Machine-learning estimates, not calculations

- 3C-SiC, Re_Si–V_Si complex carrying total charge +2: ML-estimated r2SCAN long-range migration barrier 5.23 eV
- HfO2 [P21/c], P_O-V_O pair carrying total charge -1, monoclinic: surrogate r2SCAN migration barrier 3.22 eV